| compound | method | interface dipole potential [eV] |
|---|---|---|
| CuSe2(010)/Ba2SnO4(001) interface | ML-r2SCAN+rVV10 | 1.32 |
| VNi3(001)/Ba2ZnN2(001) interface, lattice match 2 | ML-r2SCAN+rVV10 | 3.57 |
| triclinic HfZrO4(001) [baddeleyite (001)]/Lu2O3(100) interface | ML-r2SCAN+rVV10 | 0.79 |
| Pbcn W2C(010) on R-3m RbTmS2(10-14) | ML-r2SCAN+rVV10 | 2.11 |
| RbHgF3(100)/Nb2O5(111) interface | ML-r2SCAN+rVV10 | -1.09 |
| Lu2Ti2O7(110)/SrO(100) interface | ML-r2SCAN+rVV10 | 1.34 |
| Cr(110)/RbLuO2(0001) interface | ML-r2SCAN+rVV10 | 3.19 |
| Pmmn CuTe(001) on P-1 Nb2Se9(010) | ML-r2SCAN+rVV10 | -0.13 |